* rhombohedral Gd₃Y₂CrBiO₁₂ in No. 148: ML-HSE06, on the structure from r²SCAN+U electronic contribution to the dielectric constant 5.31
* triclinic Be₁₁Zn₂PbS₁₃ in No. 1: ML-r2SCAN electronic contribution to the dielectric constant 5.78
* tetragonal Rb₄OCl₂ in No. 139: ML-HSE06 electronic contribution to the dielectric constant 2.39
* CsGaTeO in P63mc: ML-HSE06 electronic contribution to the dielectric constant 4.52
* Sr2FeGaO5 in P-1: ML-HSE06, on the structure from r²SCAN+U electronic contribution to the dielectric constant 3.64
* orthorhombic CdInCrS₄ in No. 74: ML-HSE06 electronic contribution to the dielectric constant 6.68
* orthorhombic HfGeO₄ in No. 65: ML-r2SCAN electronic contribution to the dielectric constant 4.32
* Ac6CuHg2BS13 in Pmn21: ML-r2SCAN electronic contribution to the dielectric constant 6.41